Calculated results with some random noise added

Q: What does approximate HSE06 give for Zr replacing a Hf atom next to the O vacancy in monoclinic HfO2?
A: The position of the +1/0 level above the VBM is 4 eV.

Task: estimate the approximate HSE06 result for Ga on Al's site in θ-Al2O3 (remark: at or just beyond a band edge in HSE06).
Answer: thermodynamic charge transition level (0/-1) from the valence band 6.58 eV

Q: What does approximate HSE06 give for B substituting for Be next to a vacant O site in wurtzite BeO (remark: B_Be–v_O(-3) can rearrange into a lower defect; B_Be–v_O can rearrange into a lower defect)?
A: The transition level above valence band (-1/-3) is 8.34 eV.

Q: What does approximate HSE06 give for a vacancy on the O sublattice directly beside a single C atom replacing N in orthorhombic Si2N2O?
A: The +1/0 level, VBM-referenced is 2.13 eV.

Q: What does approximate HSE06 give for a nitrogen vacancy beside a germanium atom occupying a silicon site in β-Si3N4?
A: The location of ε(+3/+1) above the valence band edge is 0.38 eV.

Task: estimate the approximate HSE06 result for a complex of germanium at an yttrium site and a vacant oxygen site in cubic Y2O3.
Answer: location of ε(+3/+1) above the valence band edge 2.74 eV

Task: estimate the approximate HSE06 result for a missing gallium atom in β-Ga2O3 [C2/m] (remark: v_Ga(+2) can rearrange into a lower defect; the host may rearrange around v_Ga(+2); v_Ga(+1) can rearrange into a lower defect; the host may rearrange around v_Ga(+1); v_Ga can rearrange into a lower defect).
Answer: position of the +2/+1 level above the VBM 0.41 eV

Task: estimate the approximate HSE06 result for La on Hf's site next to W on Hf's site in Hf0.5Zr0.5O2 in hafnia's polar orthorhombic form, with Hf and Zr in alternate (001) planes.
Answer: E(+1/0) − E_VBM 3.16 eV

Task: estimate the approximate HSE06 result for the first-neighbour pair formed by F occupying one O site and the N_O substitutional defect in periclase (MgO).
Answer: +2/+1 ionization level above the VBM 0.79 eV

Task: estimate the approximate HSE06 result for the C_N-Mg_Ga complex in wurtzite GaN [P63mc].
Answer: +2/-1 level, VBM-referenced 0.57 eV

Q: What does approximate HSE06 give for a Si_Zr substitution beside a Sc_Zr substitution in monoclinic ZrO2 (remark: the host may rearrange around Sc_Zr–Si_Zr(+1))?
A: The thermodynamic charge transition level (+1/0) from the valence band is -0.06 eV.

Q: What does approximate HSE06 give for a nearest-neighbor pair of substitutional Zn on the Ga sublattice and O replacing an As atom in zinc-blende GaAs (remark: the host may rearrange around O_As–Zn_Ga(-2); at or just beyond a band edge in HSE06)?
A: The 0/-2 charge-state transition energy above the VBM is 1.43 eV.

Q: What does approximate HSE06 give for the C_Si-F_i pair in zinc-blende SiGe [F-43m] (an ordered alloy) (remark: C_Si–F_i(+1) can rearrange into a lower defect; C_Si–F_i(-1) can rearrange into a lower defect)?
A: The transition level above valence band (+1/-1) is 1.02 eV.

Task: estimate the approximate HSE06 result for magnesium in place of one aluminum atom beside substitutional carbon on the nitrogen sublattice in wurtzite AlN [P63mc].
Answer: transition level for 0/-1 relative to the VBM 0.87 eV